1. tetragonal BiTi2O5 (space group #123): ML-r2SCAN+U Drude plasma energy ħΩ_p 2.6 eV
2. a-Al0.49Ta0.22La0.2Si0.09O1.77: an ML model of a learned potential specific mass 5.0 g/cm³
3. orthorhombic Hf5Sb3 (space group #25): ML-r2SCAN meta-GGA Drude plasma energy ħΩ_p 2.6 eV
4. tetragonal Li5Al3B2Te10 (space group #82): ML-HSE06 hybrid DFT predicted E_g 2.7 eV
5. tetragonal SrTiO4 (space group #88), (112)-oriented surface: ML-r2SCAN meta-GGA VBM depth below vacuum 6.0 eV
6. trigonal Ba3Hf4Ta4O21 (space group #158): ML-r2SCAN+rVV10 average LTC at 300 K excluding isotope scattering, from r2SCAN Boltzmann transport calculations 1.8 W/(m K)
7. orthorhombic BaZn2O3 (space group #66): ML-r2SCAN meta-GGA electron effective mass m* 0.3 m_0
8. KMgF3(100)/CaB2O4(001) heterostructure: ML-r2SCAN+rVV10 with HSE06 band edges VBM of KMgF3 relative to CaB2O4 -2.1 eV